Surrogate-model predictions for materials that may not exist (not first-principles results).

According to ML-r2SCAN+D3, a-Ge–Te–Se (45 at.% Ge, 42 at.% Te and 13 at.% Se) (remark: a learned potential made the glass) has an estimated gap without tail states of 1.03 eV.